Machine-learning estimates, not calculations

film of tetragonal HfSiS(001) on bcc Li(110) / surrogate r2SCAN+rVV10 / separation work: 1.19 J/m^2
film of tetragonal Nb$_3$B$_2$(100) on cubic BaZrO$_3$(110) / surrogate r2SCAN+rVV10 (remark: this method failed a lab check: work of separation) / separation work: 1.98 J/m^2
I4/mcm CuAl2(211) on Im-3m Mo(110) / surrogate r2SCAN+rVV10 / separation work: 3.99 J/m^2
film of tetragonal Mo$_5$Si$_3$(101) on tetragonal Ta$_5$Si$_3$(101) / surrogate r2SCAN+rVV10 / separation work: 5.93 J/m^2
film of cubic LaNi$_2$(110) on body-centered tetragonal In(001) / surrogate r2SCAN+rVV10 / separation work: 2.3 J/m^2
La(111)/SrMoO$_4$(112) (scheelite structure) / surrogate r2SCAN+rVV10 (remark: this method failed a lab check: a work of adhesion's change between two substrates) / ideal work of separation (W$_{sep}$): 1.69 J/m^2
film of CaCu5-type ThIr$_5$(0001) on fcc Au(111) / surrogate r2SCAN+rVV10 / separation work: 3.22 J/m^2
Fd-3m LuRh2(100) on P-3m1 HfTe2(0001) / surrogate r2SCAN+rVV10 / separation work: 1.39 J/m^2
I41/amd MoB(001) on R3m BaTiO3(11-20) / surrogate r2SCAN+rVV10 (remark: this method failed a lab check: work of separation) / separation work: 1.33 J/m^2
film of L12 Ni$_3$Si(111) on C40 TaGe$_2$(0001) / surrogate r2SCAN+rVV10 / separation work: 4.09 J/m^2
Fd-3m Bi2Ru2O7(100) on Pna21 MgSiN2(010) / surrogate r2SCAN+rVV10 (remark: this method failed a lab check: work of separation) / separation work: 2.26 J/m^2
film of hexagonal NbN(10$\bar{1}$0) on hexagonal Ru(10$\bar{1}$1) / surrogate r2SCAN+rVV10 / separation work: 3.13 J/m^2